Crystal  Space group  Case  Functional  Remark  Result
cubic HfSc₃GeP₇  P4̄3m, no. 215  -  ML-r²SCAN  -  formation energy from the elements -0.90 eV atom⁻¹
kesterite Ag₂ZnSiSe₄  -  Cu at the Zn position, at the chemical potential limit most favorable to the defect  ML-r²SCAN with HSE06 band edges  further charges may be stable  formation energy for EF in the middle of the band gap 0.06 eV
monolayer ZrSe2 on Nb(100)  -  -  ML-r²SCAN+rVV10  -  energy per unit area to separate the interface into unrelaxed slabs 2.59 J m⁻²
tetragonal Sc₃TaRu₄ (103)  I4/mmm, no. 139  -  ML-RPBE  -  adsorption energy of atomic hydrogen at the GGA-RPBE level -0.87 eV
orthorhombic Cs₂Cu₃Bi₅ (100)  Ibam, no. 72  -  ML-r²SCAN+rVV10  -  surface energy 0.34 J m⁻²
tetragonal Ca₂GeSiN₄  I4̄, no. 82  Al at the Ge position  ML-r²SCAN with HSE06 band edges  further charges may be stable  trap level Et − Ev (0/-) 0.81 eV
monolayer SnS2 on Ru(10-10)  -  -  ML-r²SCAN+rVV10 with HSE06 band edges  this method failed a lab check  n-type barrier height 0.83 eV
Fm3̄m BaS (100)/P1̄ Ca₂V₂O₇ (101) junction  -  -  ML-r²SCAN+rVV10  this method failed a lab check  interfacial work of separation 0.55 J m⁻²
Sc2ZnInGaHgSe8  P21/c  -  ML-r²SCAN  -  high-frequency dielectric constant ε∞ (r2SCAN) 7.48
triclinic ordered Hf₀.₇₅Zr₀.₂₅O₂  P1̄, no. 2  vanadium at the Zr position  ML-r²SCAN with HSE06 band edges  further charges may be stable  trap level Et − Ev (0/-) 2.82 eV
orthorhombic Ca₃MgCu₃NiO₈  Pna2₁, no. 33  at T = 300 K  ML-r²SCAN  -  lattice thermal conductivity κl in the absence of isotopic disorder 3.6 W/m·K
In0.75Al0.25As0.4375P0.5625/InP0.8125Sb0.1875 on In0.875Ga0.125P(001)  -  -  ML-HSE06 + SOC  this method failed a lab check  valence-band offset (In₀.₇₅Al₀.₂₅As₀.₄₃₇₅P₀.₅₆₂₅ minus InP₀.₈₁₂₅Sb₀.₁₈₇₅) -0.43 eV
Cu₃Au (111) on top of CaF₂ (111) (fluorite structure)  -  -  ML-r²SCAN+rVV10  this method failed a lab check  interfacial work of separation 0.43 J m⁻²
R3̄c Ba₃W₂O₉ (112̄3)/I4̄2d CuInSe₂ (110) interface  -  -  ML-r²SCAN+rVV10 with HSE06 band edges  -  valence-band offset (Ba₃W₂O₉ minus CuInSe₂) -3.04 eV
hexagonal Rb₆CaO₄  P6₃mc, no. 186  -  ML-r²SCAN  -  bulk modulus 29.8 GPa
amorphous B₁₇Al₁₇Ba₇.₅O₅₈.₅  -  -  ML-r²SCAN+rVV10  a learned potential made the glass  density 3.21 g/cc